In place of calculations or measurements, all entries below give a machine-learned model's estimate of what the named method would yield. Some random noise has been added.

The ML-estimated HSE06 number for the neutral-pair binding energy (positive when the pair is more stable than its separate neutral parts) of one Pd atom in place of a host Zn atom paired with Cd substituting for Zn at nearest-neighbour distance in wurtzite ZnO is about 1.1 eV.
The ML-estimated HSE06 prediction for the pair binding energy of one Ag atom in an interstitial position immediately neighbouring the Bi_N substitutional defect in wurtzite GaN (remark: all defects neutral) is 0.7 eV.
ML-estimated HSE06 puts the defect-pair binding energy for the 1NN complex of an extra Li atom between lattice sites with the S_i defect in Sc2O3 (remark: all defects neutral) at 3.5 eV.
In ML-estimated HSE06, the neutral-pair binding energy associated with a pair of adjacent defects in 3C-SiC comprising Li at an interstitial site and Cl substituting for C is 0.2 eV.
Within the ML-estimated HSE06 approximation, the binding energy (neutral pair relative to its separate neutral parts, positive if bound) for interstitial Na in the first coordination shell of one In atom in place of a host B atom in BAs (F-43m) takes the value 0.73 eV.
This section concerns the Hf_W substitutional defect next to Br on the S sublattice in WS2 (P63/mmc), whose neutral-state binding energy in ML-estimated HSE06 is 1.71 eV.
The ML-estimated HSE06 value of the defect-pair binding energy (all species neutral, positive for attraction) for the nearest-neighbour configuration of Bi occupying one Se site and Bi at a site normally held by Mo in monolayer MoSe2 is 0.62 eV.
The table lists the ML-estimated HSE06 pair binding energy (energy of the isolated neutral defects minus that of the neutral pair) for wurtzite AlN with Y substituting for Al sitting right next to an extra vanadium atom between lattice sites as 1.06 eV.
For a pair of adjacent defects in LaAlO3 comprising substitutional N on the O site and a single Sc atom replacing La, ML-estimated HSE06 gives the pair binding energy (energy of the isolated neutral defects minus that of the neutral pair) as 0.64 eV.
The ML-estimated HSE06 number for the pair binding energy of a complex of a single B atom replacing La and one In atom in place of a host La atom at nearest-neighbour separation in hexagonal La2O3 (remark: all defects neutral) is 0.52 eV.
Question: For one N atom adsorbed on the sheet directly beside an adsorbed Au atom in monolayer WSe2, what is the binding energy (drop in energy from two distant neutral defects to one neutral pair) in ML-estimated HSE06? Answer: 0.03 eV.
The defect-pair binding energy (all species neutral, positive for attraction) for a defect pair in fluorite CaF2 with a single Ta atom replacing Ca next to a single H atom replacing F, according to ML-estimated HSE06, is 3.5 eV.
As for a pair of adjacent defects in SiC (F-43m) comprising As occupying one Si site and a single Sb atom replacing C, the neutral complex binding energy with ML-estimated HSE06 comes out at 0.8 eV.
The binding energy (cost of moving the two defects far apart, all species neutral) for a defect pair in In0.5Ga0.5As, with In and Ga in alternate (001) planes (the real alloy is mostly random) with a single Ga vacancy next to S at a site normally held by As, according to ML-estimated HSE06, is 1.63 eV.
